| Compound | Space group | Functional | Valence spin splitting [meV] |
|---|---|---|---|
| Rb₃Nd(AsO₄)₂ | P-1, No. 2 | ML-r²SCAN with spin–orbit coupling | 0.00 |
| Cs₂RbI₃ | P-3m1, No. 164 | ML-r²SCAN with spin–orbit coupling | 0.00 |
| SrBe₂AsN | I4mm, No. 107 | ML-r²SCAN with spin–orbit coupling | 0.08 |
| Tl5PaS5 | C2/m | ML-r²SCAN with spin–orbit coupling | 0.00 |
| B2H9AlN2 | Cc | ML-r²SCAN with spin–orbit coupling | 0.01 |
| ReAgH12C7N2O6 | Cm | ML-r²SCAN with spin–orbit coupling | 4.25 |
| BaSr₂Ca₆Zn₃Te₁₂ | Cmcm, No. 63 | ML-r²SCAN with spin–orbit coupling | 0.00 |
| Rb₃Pb₂Cl₇ | I4/mmm, No. 139 | ML-r²SCAN with spin–orbit coupling | 0.00 |